These calculated values have been blurred a little, so none is exact

Compound, Symmetry, Case, Functional, Remark, Result
monoclinic HfO2, -, C replacing an O atom next to Ti replacing a Hf atom, approximate HSE06, -, neutral-state association energy 1.3 eV
α-GaN, -, substitutional Zn on the Ga site and a vacancy on the Ga sublattice on neighbouring sites, approximate HSE06, Zn_Ga–v_Ga(+1) can rearrange into a lower defect; the host may rearrange around Zn_Ga–v_Ga(+1); Zn_Ga–v_Ga can rearrange into a lower defect, binding energy (positive if they attract) (Zn_Ga(0) + v_Ga(+1) → Zn_Ga–v_Ga(+1)) 1.49 eV
ZB GaAs, -, B on Ga's site next to interstitial H, approximate HSE06, -, binding energy in the neutral charge state 1.56 eV
alpha-quartz SiO2, P3221, Ga_Si-Ga_Si complex, approximate HSE06, the host may rearrange around Ga_Si–Ga_Si(+1), binding energy associated with Ga_Si(0) + Ga_Si(+1) → Ga_Si–Ga_Si(+1) 0.98 eV
alpha-Al2O3, R-3c, N_O-Zn_Al complex, approximate HSE06, -, binding energy of the neutral pair 1.38 eV
"Hf0.5Zr0.5O2 in hafnia's polar orthorhombic form, with Hf and Zr in alternate (001) planes", -, 1NN complex of Sr occupying one Hf site with one F atom in place of a host O atom, approximate HSE06, -, binding energy (positive if they attract) (between neutral defects) 4.34 eV
diamond cubic Si, -, S-on-Si substitution and the C-on-Si substitution on neighbouring sites, approximate HSE06, -, binding energy (positive if they attract) (C_Si(0) + S_Si(0) → C_Si–S_Si(0)) 1.57 eV
4H-SiC, P63mc, "Cl on C's site next to vanadium (V, which isn't a vacancy) on Si's site", approximate hybrid DFT (HSE06), -, "binding energy of the complex for n-type limit, EF = Ec (isolated defects minus complex) 1.09 eV"